Estimated by a model fitted to DFT

monoclinic TaAs2(10-1) grown on tetragonal BaAl2Te4(100) by ML-estimated r2SCAN+rVV10 (remark: this method failed a lab check: work of separation) => work of separation 0.4 J/m²
Sn(100) deposited on PtCoO2(01−12) (delafossite type) by ML-estimated r2SCAN+rVV10 (remark: this method has passed no lab check, and failed one on pairs that react) => work of separation 1.5 J/m²
cubic NbN(100) grown on rhombohedral Ti5Al2C3(0001) by ML-estimated r2SCAN+rVV10 => work of separation 3.6 J/m²
cubic ThN(111) grown on cubic Ni3Si(111) by ML-estimated r2SCAN+rVV10 => work of separation 4 J/m²